| Crystal | Symmetry | System | Functional | Result |
|---|---|---|---|---|
| AlInGa10Sb4As8 | P-1 | - | ML-r2SCAN+rVV10 | estimated gap slope with log volume -5.74 eV |
| Li3CuP2F6 | C2/m | - | ML-hybrid DFT (HSE06) | estimated least direct gap 2.36 eV |
| HfIr₃(100)/BaSb₂O₆(101̄1) junction | - | - | ML-r2SCAN+rVV10 | shortest distance across 2.03 Å |
| Ni2ZrRh4Ge | P4/mmm | - | ML-DFT (r2SCAN) | unscreened plasma energy of free electrons 3.29 eV |
| Ho₅BaSe | P4/mmm | - | ML-DFT (r2SCAN) | lowest plasma frequency 1.42 eV |
| Zr₂TiAuC | P4/mmm | - | ML-DFT (r2SCAN) | interband ε2 (0.75 eV) 17.9 |
| K₂NaCeF₆ | P4₂/m | - | ML-r2SCAN+U | distance to the next conduction band of its spin 0.01 eV |
| BaCaCuO₃ | C2/m | for T = 300 K | ML-DFT (r2SCAN) | lattice thermal diffusivity 1.90 mm²/s |